Estimated by a model fitted to DFT

Calculations on the Re_Hf-Cu_i pair in polar orthorhombic HfO2 with estimated HSE06 yield a binding energy of the neutral pair of 1.53 eV.

With ML-HSE06, we obtain for S on Ge's site next to interstitial Li in Ge-I a binding energy (positive if they attract) (S_Ge(0) + Li_i(+1) + 2 e⁻ → S_Ge–Li_i(-1)) of 0.65 eV.

With ML-HSE06, we obtain for a complex of strontium substituting for gallium and a titanium atom occupying a gallium site in wurtzite GaN (remark: shallow levels aren't counted) a transition level for +1/0 relative to the VBM of 0.31 eV.

Calculations on Sc on the Si sublattice adjacent to one Nb atom in place of a host Si atom in α-quartz SiO2 with ML-HSE06 (remark: shallow levels aren't counted) yield a (0/-1) level measured from the valence band maximum of 5.56 eV.

Calculations on Te on the O site paired with a K interstitial in monoclinic ZrO2 with ML-estimated HSE06 (remark: shallow levels aren't counted) yield a transition level above valence band (+7/+5) of 0.49 eV.

With ML-estimated HSE06, we obtain for Se on the Si sublattice immediately neighbouring the Cr interstitial in c-Si a binding energy for E_F pinned at the valence band's top of -0.34 eV.

With ML-estimated HSE06, we obtain for the Mn-on-Si substitution with a single P atom replacing Si as its nearest neighbour in zircon (ZrSiO4) an energy released by the reaction Mn_Si(0) + P_Si(+1) → Mn_Si–P_Si(+1) of 0.15 eV.

With surrogate HSE06, we obtain for the Sn_C-Cu_i complex in diamond an energy lowering upon pairing, Sn_C(0) + Cu_i(0) → Sn_C–Cu_i(0) of 0.05 eV.

With ML-HSE06, we obtain for the nearest-neighbour configuration of the In monovacancy and Ag on the Ga sublattice in crystalline InGaZnO4, with Ga and Zn ordered in rows (remark: shallow levels aren't counted) a transition level above valence band (-3/-4) of 2.08 eV.

With estimated HSE06, we obtain for one S atom in place of a host F atom with substitutional Y on the Ca site as its nearest neighbour in CaF2 [Fm-3m] a binding energy of the +4 complex of -1.13 eV.

Calculations on a complex of F on the As site and a Mn_Ga substitution in zinc-blende GaAs [F-43m] with ML-predicted HSE06 (remark: shallow levels aren't counted) yield a transition level below conduction band (+1/0) of 0.39 eV.

With ML-HSE06, we obtain for the Sr_C substitutional defect next to an interstitial Fe atom in 3C-SiC (remark: shallow levels aren't counted) a +2/+1 level relative to the VBM of 0.86 eV.